Estimated by a model fitted to DFT

When P6/mmm YCu5(10-10) on Pnma SrCO3(100) is calculated with estimated r²SCAN+rVV10 (remark: this method failed a lab check: work of separation), the work per unit area to separate the interface into two free surfaces is 1.05 J m-2.
When Fm-3m Al(100) on P-6m2 MoC(11-20) is calculated with estimated r²SCAN+rVV10, the work per unit area to separate the interface into two free surfaces is 3.64 J m-2.
When Fd-3m LaPt₂ (111)/C2/c Nb₂O₅ (100) is calculated with estimated r²SCAN+rVV10 (remark: this method failed a lab check: work of separation), the work per unit area to separate the interface into two free surfaces is 2.09 J m-2.
When I-4 Ni3P(100) on P63/mmc Tm(0001) is calculated with estimated r²SCAN+rVV10, the work per unit area to separate the interface into two free surfaces is 4.03 J m-2.
When Pnma PdGe (111)/P-62m Pt₂Ge (10-10) is calculated with estimated r²SCAN+rVV10, the work per unit area to separate the interface into two free surfaces is 2.84 J m-2.
When P-42₁c Pd₄S (100)/Cmce BaSiN₂ (010) is calculated with estimated r²SCAN+rVV10 (remark: this method failed a lab check: work of separation), the work per unit area to separate the interface into two free surfaces is 0.88 J m-2.
When Pmmn Ag₃Sn (100)/P6₃/mmc InSe (0001) is calculated with estimated r²SCAN+rVV10 (remark: this method failed a lab check: work of separation), the work per unit area to separate the interface into two free surfaces is 0.4 J m-2.
We ran estimated r²SCAN+rVV10 on Fm-3m Au (111)/P-3m1 SnS₂ (0001) (remark: this method failed a lab check: work of separation) and found that its work per unit area to separate the interface into two free surfaces is 0.47 J m-2.
When P4/mmm FePt(001) on Fm-3m PrH2(111) is calculated with estimated r²SCAN+rVV10, the work per unit area to separate the interface into two free surfaces is 3.25 J m-2.
We ran estimated r²SCAN+rVV10 on P4₂/mnm TaO₂ (110)/P6₃/mmc NbSe₂ (0001) and found that its work per unit area to separate the interface into two free surfaces is 0.45 J m-2.
When P4/mmm Sr₂Nb₅O₉ (001)/C2/m Ni₃Sn₄ (001) is calculated with estimated r²SCAN+rVV10, the work per unit area to separate the interface into two free surfaces is 1.24 J m-2.
We ran estimated r²SCAN+rVV10 on P4₂/mnm MoO₂ (100)/Pnma Sr₂Ge (100) (remark: this method failed a lab check: work of separation) and found that its work per unit area to separate the interface into two free surfaces is 1.48 J m-2.